Surrogate-model predictions

## monoclinic AlNbO4(110)/orthorhombic BaNb2O6(010) interface
ML-estimated r2SCAN+rVV10 results
work of separation: 1.4 J/m^2

## cubic Co2MnSi(110)/rhombohedral NaLuS2(10-14) interface
ML-estimated r2SCAN+rVV10 results
remark: this method failed a lab check: work of separation
work of separation: 1 J/m^2

## cubic ScPd3(110)/orthorhombic CoGe2(110) interface
ML-estimated r2SCAN+rVV10 results
work of separation: 3.23 J/m^2

## cubic NbN(100)/tetragonal CdZnTe2(001) [zincblende (100)] interface
ML-estimated r2SCAN+rVV10 results
remark: this method failed a lab check: work of separation
work of separation: 0.95 J/m^2

## rhombohedral PdCoO2(01-15)/monoclinic MoO2(010) interface
ML-estimated r2SCAN+rVV10 results
work of separation: 1.65 J/m^2

## F-43m NiMnSb(110) on P-3m1 CaMg2Bi2(0001)
ML-estimated r2SCAN+rVV10 results
remark: this method failed a lab check: work of separation
work of separation: 1.14 J/m^2

## hexagonal Tm(0001)/cubic SrMg(110) interface
ML-estimated r2SCAN+rVV10 results
work of separation: 1.64 J/m^2

## P63/mmc Zn(0001) on Fm-3m NaCl(110)
ML-estimated r2SCAN+rVV10 results
remark: this method failed a lab check: work of separation
work of separation: 0.4 J/m^2

## trigonal Ta2C(01-11)/cubic ZrIr3(100) interface
ML-estimated r2SCAN+rVV10 results
work of separation: 5.92 J/m^2

## hexagonal AuSn(10-11)/body-centered cubic Na(100) interface
ML-estimated r2SCAN+rVV10 results
work of separation: 1.53 J/m^2

## tetragonal Ni3P(110)/rhombohedral NaScO2(10-14) interface
ML-estimated r2SCAN+rVV10 results
remark: this method failed a lab check: work of separation
work of separation: 0.85 J/m^2

## orthorhombic BaPd(010)/orthorhombic SiS2(010) interface
ML-estimated r2SCAN+rVV10 results
remark: this method failed a lab check: work of separation
work of separation: 0.33 J/m^2

## hexagonal MoC(10-10)/cubic Li2AgSb(100) interface
ML-estimated r2SCAN+rVV10 results
remark: this method failed a lab check: work of separation
work of separation: 1.79 J/m^2

## cubic LaMg(110)/rhombohedral RbTmS2(0001) interface
ML-estimated r2SCAN+rVV10 results
remark: this method failed a lab check: work of separation
work of separation: 0.19 J/m^2

## CrSi2-type TaGe2(10-10)/L12 ScRh3(100) interface
ML-estimated r2SCAN+rVV10 results
work of separation: 4.66 J/m^2

## tetragonal WSi2(110)/tetragonal LaOF(101) interface
ML-estimated r2SCAN+rVV10 results
remark: this method failed a lab check: work of separation
work of separation: 1.16 J/m^2

## cubic CoAl(100)/trigonal Ti2O(01-11) interface
ML-estimated r2SCAN+rVV10 results
work of separation: 4.93 J/m^2

## R-3m PdCoO2(0001) on Pm-3m HfRu(111)
ML-estimated r2SCAN+rVV10 results
work of separation: 4.89 J/m^2

## hexagonal NbSe2(0001)/hexagonal NiSb(10-10) interface
ML-estimated r2SCAN+rVV10 results
work of separation: 0.53 J/m^2

## hexagonal Tb(0001)/hcp Er(0001) interface
ML-estimated r2SCAN+rVV10 results
work of separation: 2.41 J/m^2

## tetragonal BaAu2O4(101)/rhombohedral RbLuO2(0001) interface
ML-estimated r2SCAN+rVV10 results
work of separation: 0.65 J/m^2

## orthorhombic MoO3(100)/chalcopyrite CaGeN2(001) interface
ML-estimated r2SCAN+rVV10 results
work of separation: 2.28 J/m^2

## cubic Mo3Si(110)/rhombohedral SrCN2(01-12) interface
ML-estimated r2SCAN+rVV10 results
remark: this method failed a lab check: work of separation
work of separation: 1.74 J/m^2

## trigonal Ta2C(0001)/hexagonal Y5Ge3(0001) interface
ML-estimated r2SCAN+rVV10 results
work of separation: 3.38 J/m^2